Estimates, from a fitted model

Columns: ML-estimated thermal conductivity [W/m·K]; ML-estimated shear modulus μ [GPa]; ML-estimated formation enthalpy [eV/atom]
P2WO6: 7.2 30 -2.16
As2GeMg: 8.4 27 -0.34
Fe2Ni9Ti: 36.8 90 -0.22
Bi3Ru: 3.38 23 0.01
Co2Ge0.7Si0.3: 8.2 80 -0.26
PbSe2Sn [Pnma]: 0.63 20 -0.46
Sc0.02Al0.98N: 46.6 120 -1.64
H4NiO6S: 2.94 27 -1.30
Hg3BiAsS3: 0.461 12 -0.19
Ni0.85Sb1.95Ge0.05Se4: 1.01 15 -0.29
TbNiP0.2N0.8: 12.9 70 -1.17
Cu0.01Bi2Te2.82S0.18: 0.99 19 -0.17
AgAsO2: 1.17 17 -0.96
AgKTe: 1.03 14 -0.70
BiCdK: 1.34 12 -0.36
B3ErO10Sr4: 1.56 41 -3.25
CdEr2Te4: 1.25 17 -1.24
PtSbTm: 3.01 58 -1.27
Co6DySi4: 20.0 110 -0.59
ClSY: 3.23 18 -2.52
RbGa2AgS4: 0.91 16 -0.95
C5PTi5 [C2/m]: 24.8 170 -0.98
Ag4RuS4: 0.50 16 -0.22
Br9Cs3In2: 0.444 6.2 -1.57